# Estimates from a network trained on simulations for real and hypothetical materials (not first-principles results)

compound & method & valence-band edge of SiO2 above that of Ag2BaSnSe4 [eV] \\
\hline
I-42d SiO2(001) on I222 Ag2BaSnSe4(001) & ML-r2SCAN+rVV10 with HSE06 band edges & -4.72 \\